Estimates, from a fitted model

Columns: ML-estimated energy gap [electron volts]; ML-estimated Debye temperature [K]
GdAs2BiO8 [I41/amd]: 3.98 352
Si3N3.99O0.01: 5.22 988
NaH6Te2PO3Se: 2.74 202
Ba3Zr2Sc6Zn3S19: 1.84 322
MnPb2O3.95S0.05: 1.74 228
Pb1.6Sn0.4SeI2: 1.41 129
Ba0.0232Sr0.5568S0.36Se2: 1.83 193
Na2PdI6: 1.22 109